Surrogate-model predictions for real and hypothetical materials (not first-principles results):

AgIn5Te4S4 (P-42m)
functional: ML-r2SCAN
clamped-ion permittivity ε∞ computed with the r2SCAN functional: 7.61

GeSi4H2Cl (C2/m)
functional: ML-HSE06
high-frequency relative permittivity: 6.60

Cd27PoS26 (F-43m)
functional: ML-r2SCAN
clamped-ion permittivity ε∞ computed with the r2SCAN functional: 5.83

Sr2Sc2O5 (P-3m1)
functional: ML-HSE06
high-frequency relative permittivity: 3.51